Surrogate-model predictions

formula, method, remark, result
Pm-3m RuAl(111)/P63/mmc Os(10-11), surrogate r2SCAN+rVV10, -, ideal work of separation (W_sep) 5.2 J/m2
R3m NiS(11-20) on R-3 BiI3(01-12), surrogate r2SCAN+rVV10, this method failed a lab check: work of separation, ideal work of separation (W_sep) 0.42 J/m2
I4/mmm NbPd3(001)/P6222 NbGe2(10-11), surrogate r2SCAN+rVV10, -, ideal work of separation (W_sep) 3.64 J/m2
Pmmn Ag3Sn(001) on Cmcm CaTi2O4(001), surrogate r2SCAN+rVV10, -, ideal work of separation (W_sep) 1.53 J/m2
F-43m YPtSb(100) on Fm-3m KCl(100), surrogate r2SCAN+rVV10, -, ideal work of separation (W_sep) 0.57 J/m2
Fm-3m Ac(111)/R-3m NaInSe2(11-20), surrogate r2SCAN+rVV10, this method failed a lab check: work of separation, ideal work of separation (W_sep) 1.92 J/m2
P63/mmc V2AlC(0001) on R-3c Zr3O(0001), surrogate r2SCAN+rVV10, -, ideal work of separation (W_sep) 4.63 J/m2
Pm-3m YAg(110) on C2/c Cu6Sn5(100), surrogate r2SCAN+rVV10, -, ideal work of separation (W_sep) 2.37 J/m2
ZrO2(001) (baddeleyite structure) covered by Y(0001), surrogate r2SCAN+rVV10, this method failed a lab check: a work of adhesion's change between two substrates, separation work 2.4 J/m2
Fm-3m Co2FeAl(111)/R-3c Ti2O3(0001), surrogate r2SCAN+rVV10, -, ideal work of separation (W_sep) 2.72 J/m2
Fm-3m HoAs(100)/Fd-3m C(100), surrogate r2SCAN+rVV10, this method failed a lab check: work of separation, ideal work of separation (W_sep) 2.35 J/m2
Pm-3m CoAl(100)/Pm-3m LuPd(111), surrogate r2SCAN+rVV10, -, ideal work of separation (W_sep) 4.01 J/m2
Pm-3m VTc(110) on Fm-3m LiI(100), surrogate r2SCAN+rVV10, this method failed a lab check: work of separation, ideal work of separation (W_sep) 0.74 J/m2
Fm-3m Co2MnSi(111)/P4/mmm MnAl(001), surrogate r2SCAN+rVV10, -, ideal work of separation (W_sep) 4.58 J/m2
Li2O(111) (antifluorite structure) covered by Ag(001), surrogate r2SCAN+rVV10, this method failed a lab check: a work of adhesion's change between two substrates, separation work 0.67 J/m2
I4/mmm In(101)/R-3m CuCrO2(01-12), surrogate r2SCAN+rVV10, this method failed a lab check: work of separation, ideal work of separation (W_sep) 0.77 J/m2
Pm-3m YbIn(111) on Pm-3m Fe4N(100), surrogate r2SCAN+rVV10, -, ideal work of separation (W_sep) 2.78 J/m2
P6222 NbSi2(10-10) on Pm-3m TiIr3(110), surrogate r2SCAN+rVV10, -, ideal work of separation (W_sep) 5.85 J/m2
R-3m B13C2(01-15)/P4/mbm V3B2(100), surrogate r2SCAN+rVV10, -, ideal work of separation (W_sep) 4.85 J/m2
P21/c Co2Al9(101) on P63/mmc MoS2(0001), surrogate r2SCAN+rVV10, this method failed a lab check: work of separation, ideal work of separation (W_sep) 1.18 J/m2
F-43m ZnS(110)/Pnnm FeAs2(010), surrogate r2SCAN+rVV10, -, ideal work of separation (W_sep) 1.1 J/m2
I41md NbP(101) on Fm-3m SnTe(111), surrogate r2SCAN+rVV10, this method failed a lab check: work of separation, ideal work of separation (W_sep) 1.13 J/m2
Pm-3m TmAu(100)/I41/amd Sn(100), surrogate r2SCAN+rVV10, -, ideal work of separation (W_sep) 2.34 J/m2
TiAl(101) on RuSi(110) (caesium chloride structure), surrogate r2SCAN+rVV10, "this method has passed no lab check, and failed one on pairs that react", separation work 3.67 J/m2
Pbam Ru5Si3(110)/R32 Ni3S2(01-12), surrogate r2SCAN+rVV10, -, ideal work of separation (W_sep) 3.69 J/m2
Fm-3m Rh2P(111) on I4/m Hf5Te4(110), surrogate r2SCAN+rVV10, -, ideal work of separation (W_sep) 1.81 J/m2
P4/mbm Nb3Si2(111) on I-43m Pd16S7(110), surrogate r2SCAN+rVV10, -, ideal work of separation (W_sep) 3.7 J/m2
C2/m Al2O3(100)/Fm-3m NaCl(100), surrogate r2SCAN+rVV10, -, ideal work of separation (W_sep) 0.29 J/m2
Pm-3m KZnF3(110)/Fm-3m Rb2Se(110), surrogate r2SCAN+rVV10, -, ideal work of separation (W_sep) 0.75 J/m2
P6/mmm YSi2(10-10)/I4/mmm WSi2(001), surrogate r2SCAN+rVV10, -, ideal work of separation (W_sep) 2.28 J/m2
Pm-3m PdCu3(111) on I4/mmm Ca4As2O(001), surrogate r2SCAN+rVV10, this method failed a lab check: work of separation, ideal work of separation (W_sep) 1.55 J/m2
Pnma HfSi(210) on Fd-3m LaNi2(100), surrogate r2SCAN+rVV10, -, ideal work of separation (W_sep) 3.04 J/m2